Machine-learning estimates for real and hypothetical materials (not calculations)

ML-HSE06 hybrid DFT run on Hg₂W₃O₈ (F222) finished: estimated least direct gap = 1.49 eV
ML-r2SCAN meta-GGA run on Li₂GeN₂ (I-42d) finished: estimated least direct gap = 3.72 eV
ML-HSE06 hybrid DFT run on AgNiO(AsO₄) (P-1) finished: estimated least direct gap = 1.56 eV
ML-r2SCAN+rVV10 run on C₇H₇Cl₂CuNO (P-1) finished: estimated least direct gap = 1.43 eV
ML-r2SCAN meta-GGA run on Sb3InS6 (P21212) finished: estimated least direct gap = 1.69 eV
ML-r2SCAN meta-GGA run on Li₂BaNpO₆ (R3) finished: estimated least direct gap = 0.97 eV
ML-HSE06 hybrid DFT run on Hg₃Se₂Cl₂ (C2/m) finished: estimated least direct gap = 2.72 eV
ML-r2SCAN meta-GGA run on MgAuSnF₇ (P2/m) finished: estimated least direct gap = 1.62 eV
ML-r2SCAN+rVV10 run on Sr₂Bi₄Pb₂Se₅S₅ (Pnma) finished: estimated least direct gap = 1.17 eV
ML-HSE06 hybrid DFT run on Be₈GeSi₂As₂Se₇ (Pmn2₁) finished: estimated least direct gap = 2.01 eV
ML-HSE06 hybrid DFT run on Na₂BiScS₄ (P2/m) finished: estimated least direct gap = 2.82 eV
ML-r2SCAN+U run on Fr₂NaCoF₆ (Imm2) finished: estimated least direct gap = 2.47 eV
ML-r2SCAN+U run on Mn₂ScTaO₆ (R3) finished: estimated least direct gap = 3.49 eV
ML-r2SCAN+U run on TiNi₂O₆ (P2₁) finished: estimated least direct gap = 0.81 eV
ML-r2SCAN meta-GGA run on SrMgGa₄O₈ (P-31m) finished: estimated least direct gap = 3.55 eV
ML-r2SCAN meta-GGA run on Na2BeSe2 (Ibam) finished: estimated least direct gap = 3.53 eV